Approximate values: calculated results with some random noise added.

Approximate r2SCAN | the Ge/Si(110) heterojunction with Cu incorporated interstitially at the interface (1.59×10¹⁴/cm²) (remark: another sort of site lies lower) | segregation energy relative to bulk germanium | -0.44 eV
Estimated impurity segregation energy (interface minus bulk Si0.5Ge0.5) for the H interstitial at the interface between Si0.5Ge0.5 and the Si(110) substrate (0.6×10¹⁴/cm²) (remark: the alloy is an ordered stand-in) (approximate r2SCAN): about 0.0 eV.
Approximate HSE06 impurity segregation energy (interface minus bulk GaN) for P in place of N at the interface of In0.25Ga0.75N on GaN(0001) (2.85×10¹⁴ per cm²): about -0.4 eV.
For Sb in place of As or P at the interface of In0.5Al0.5As on InP(001) (0.72×10¹⁴ per cm²), the impurity segregation energy (interface minus bulk InP) expected from approximate r2SCAN is -0.05 eV.
The approximate r2SCAN result for the impurity segregation energy (interface minus bulk In0.5Ga0.5As) of Al in place of Ga or In at the interface of In0.5Ga0.5As on InP(001) (1.43×10¹⁴ per cm²) is about -0.1 eV.
Estimated segregation energy relative to bulk silicon for a substitutional Zn impurity (Ge or Si site) at the Ge-on-Si(111) interface (1.95×10¹⁴/cm²) (approximate HSE06): about -0.9 eV.
This section concerns the In0.5Ga0.5As/InP(001) heterojunction with an interfacial Cu interstitial (0.72×10¹⁴/cm²), whose impurity segregation energy (interface minus bulk InP) in approximate r2SCAN is -0.06 eV.
For a system consisting of an interfacial In_Ge or In_Si defect in the Si0.75Ge0.25/Si(110) heterostructure (1.19×10¹⁴/cm²) (remark: the alloy is an ordered stand-in), the approximate r2SCAN segregation energy relative to bulk silicon is -0.04 eV.
